Calculated results with some random noise added

Formula; System; Functional; Result
monoclinic HfO2; nearest-neighbor pair of Zr on the Hf site and Zr substituting for Hf; approximate HSE06; energy of the 0/-1 transition above the valence band top 5.78 eV
monoclinic ZrO2; Sr on the Zr sublattice adjacent to La substituting for Zr; approximate HSE06; binding energy (positive if they attract) (La_Zr(-1) + Sr_Zr(-2) → La_Zr–Sr_Zr(-3)) 0.2 eV